These calculated values have been blurred a little, so none is exact

Q: What does approximate HSE06 give for P occupying one Si site and a single La atom replacing Zr side by side in ZrSiO4 [I41/amd]?
A: The 0/-2 thermodynamic level (from VBM) is 6.04 eV.

Q: What does approximate HSE06 give for the S_O-Cu_i pair in monoclinic HfO2 (remark: a level of S_O–Cu_i may be missing)?
A: The transition level above valence band (+2/+1) is 2.43 eV.

Task: estimate the approximate HSE06 result for the As_C-H_i pair in diamond (remark: As_C–H_i(+2) is lower with its parts further apart).
Answer: position of the +2/+1 level above the VBM 0.5 eV

Task: estimate the approximate HSE06 result for the first-neighbour pair formed by one N atom in place of a host O atom and a vacant Al site in α-Al2O3 (remark: N_O–v_Al can rearrange into a lower defect).
Answer: 0/-1 charge-state transition energy above the VBM 2.56 eV

Q: What does approximate HSE06 give for N at a site normally held by Si immediately neighbouring Au substituting for Si in silicon (remark: at or just beyond a band edge in HSE06)?
A: The position of the -1/-2 level above the VBM is 1.18 eV.

Q: What does approximate HSE06 give for an extra, interstitial hydrogen atom in rutile TiO2 [P42/mnm] (remark: sensitive to the host's soft mode)?
A: The transition level above valence band (+1/0) is 3.24 eV.

Q: What does approximate HSE06 give for the first-neighbour pair formed by one Ti atom in place of a host Zr atom and the F-on-O substitution in monoclinic ZrO2?
A: The location of ε(0/-1) above the valence band edge is 5.15 eV.

Task: estimate the approximate HSE06 result for Mg occupying one In site next to substitutional N on the O site in bixbyite In2O3 [Ia-3] (remark: the host may rearrange around Mg_In–N_O(+4)).
Answer: position of the +4/+2 level above the VBM 1.51 eV

Q: What does approximate HSE06 give for Al on Si's site next to B on Si's site in alpha-quartz SiO2 [P3221]?
A: The transition level above valence band (-1/-2) is 3.81 eV.

Task: estimate the approximate HSE06 result for Y substituting for Ca as a nearest neighbour of an empty F lattice site in fluorite CaF2.
Answer: position of the +2/+1 level above the VBM 6.46 eV

Task: estimate the approximate HSE06 result for P on N's site next to a vacancy of Ga in wurtzite GaN (remark: P_N–v_Ga can rearrange into a lower defect).
Answer: ε(-1/-2) − E_V 2.61 eV

Q: What does approximate HSE06 give for a nearest-neighbor pair of substitutional F on the O sublattice and an Ag atom occupying a Zn site in wurtzite ZnO [P63mc]?
A: The E(+1/0) − E_VBM is 1.32 eV.

Task: estimate the approximate HSE06 result for the 1NN complex of H at an interstitial site with O at an interstitial site in 4H-SiC (remark: at or just beyond a band edge in HSE06).
Answer: E(-1/-3) − E_VBM 3.62 eV

Task: estimate the approximate HSE06 result for H at an interstitial site paired with the S vacancy at nearest-neighbour distance in zinc-blende ZnS [F-43m].
Answer: energy of the +3/+1 transition above the valence band top 0.34 eV

Q: What does approximate HSE06 give for one Hf atom in place of a host Y atom and interstitial H on neighbouring sites in bixbyite Y2O3?
A: The energy of the +2/0 transition above the valence band top is 2.81 eV.

Q: What does approximate HSE06 give for a complex of interstitial Ga and the Mg_Ga substitutional defect at nearest-neighbour separation in β-Ga2O3?
A: The transition level above valence band (+2/0) is 3.46 eV.

Task: estimate the approximate HSE06 result for a nearest-neighbor pair of a H_i interstitial and a N atom occupying an O site in rhombohedral perovskite LaAlO3 (remark: the host may rearrange around N_O–H_i(+2)).
Answer: energy of the +4/+2 transition above the valence band top 0.78 eV